Rough figures, taken from calculations and perturbed at random

Formula & Symmetry & System & Functional & Remark & Result \\
\hline
4H-SiC & - & pair made of a Si vacancy and Ti incorporated on the Si sublattice & approximate HSE06 & Ti_Si–v_Si can rearrange into a lower defect; v_Si can rearrange into a lower defect & binding energy (positive if they attract) (Ti_Si(0) + v_Si(-3) → Ti_Si–v_Si(-3)) 0.42 eV \\
baddeleyite-type HfO$_2$ & - & pair made of Ti incorporated on the Hf sublattice and In incorporated on the Hf sublattice & approximate HSE06 & - & binding energy (positive if they attract) (In_Hf(-1) + Ti_Hf(-1) → In_Hf–Ti_Hf(-2)) -0.62 eV \\
InGaZnO4 & P2/m & N on O's site next to W on In's site, an ordered alloy & approximate HSE06 & W_In(+3) may not be converged & binding energy (positive if they attract) (Fermi level at mid-gap) 1.21 eV \\